La1 O9 Ta3 (P2_1/m, monoclinic) was studied in ML-r²SCAN + SOC, where its spin splitting ΔEVB equals 0.00 meV. Within ML-r²SCAN + SOC, Sr5ZnInGa5S14 (P21/c) is found to have a spin splitting ΔEVB of 0.00 meV. H6 Ra1 Si1 (R-3m, rhombohedral) was studied in ML-r²SCAN + SOC, where its spin splitting ΔEVB equals 0.00 meV. Within ML-r²SCAN + SOC, Ag1 Bi1 K1 Rb1 (Amm2, orthorhombic) is found to have a spin splitting ΔEVB of 22.16 meV.